C12H14BrCuN2 (P-1) by ML-r2SCAN+rVV10 => DOS effective mass m*_DOS (holes) 14.8 mₑ
Sr3Nb2MoO9 (P-3m1) by ML-r²SCAN => T_CW 387 K
Ba6Nb4Fe11Mo2O34 (P-3) by ML-r2SCAN+U => Debye sound velocity v_D 3.45 km s⁻¹
Ba2CaNiAsHO8 (No. 111) by ML-r2SCAN+U => T_CW -31 K